Estimated by a model fitted to DFT

* P4$_{1}$32 Nb$_{3}$Al$_{2}$C(110) on top of I4$_{1}$/a SrMoO$_{4}$(101): estimated r2SCAN+rVV10 (remark: this method failed a lab check: work of separation) work of interfacial separation 1.2 J/m^2